crystal & space group & theory & result \\
\hline
Hf$_{3}$Ag$_{2}$CuZn$_{3}$ & P-62m & ML-r²SCAN & plasmonic figure of merit −ε′/ε″ at 633 nm 0.11 \\
Hf$_{2}$MoCo$_{3}$ & P6$_{3}$/mmc & ML-r²SCAN & imaginary part of the interband dielectric function at 0.5 eV 79 \\
Ra$_{4}$SiSb$_{4}$ & P4$_{2}$/nmc & ML-r2SCAN+rVV10 shifted to the HSE06 gap & predicted absorption onset relative to the band gap 0.370 eV \\
Ca$_{8}$Ag$_{2}$Ga & C2/m & ML-r²SCAN & volume 32.8 Å³ per atom \\